At the ML-r2SCAN with HSE06 band edges level, a F dopant on a S site (F_S) in monoclinic ZnP2S6 (C2/c) (in the growth limit that most favours this defect) (remark: further charges may be stable) shows a defect formation enthalpy with the Fermi energy at midgap of 1.17 eV. At the ML-r2SCAN with HSE06 band edges level, a Bi dopant on an O site (Bi_O) in rhombohedral SrAl2Sb2O7 (R32) (in the growth limit that most favours this defect) (remark: further charges may be stable) shows a defect formation enthalpy with the Fermi energy at midgap of 3.80 eV. According to ML-r2SCAN with HSE06 band edges, a native Se interstitial (Se_i) in orthorhombic copper cadmium germanium selenide (Pmn21) (in the growth limit that most favours this defect) (remark: further charges may be stable) has a defect formation enthalpy with the Fermi energy at midgap of 2.08 eV. According to an ML model of the study of a defect (r2SCAN, against HSE06's band edges), interstitial As in K4TbGdCl10 (Pmmm) (remark: further charges may be stable) has a defect formation energy for a midgap Fermi level, minimized over the allowed atomic chemical potentials of 2.57 eV.